Estimates from a network trained on simulations for possibly hypothetical materials:

an ML model of a dielectric-dependent hybrid with spin–orbit coupling run on β-Al1.25Ga0.75O3/β-Al1.5Ga0.5O3 on β-Ga2O3(001) (remark: this method failed a lab check) finished: band offset CBM(β-Al1.5Ga0.5O3) − CBM(β-Al1.25Ga0.75O3) = 0.16 eV
an ML model of a dielectric-dependent hybrid with spin–orbit coupling run on BiGaO3–barium titanate heterointerface, pseudomorphic on BaTiO3(001) (remark: this method failed a lab check) finished: band offset CBM(BaTiO3) − CBM(BiGaO3) = -0.45 eV